Surrogate-model predictions

Q: What does ML-predicted HSE06 give for a complex of Y substituting for Hf and one Te atom in place of a host O atom at nearest-neighbour separation in monoclinic HfO2?
A: The binding energy with pair and constituents neutral is 1.99 eV.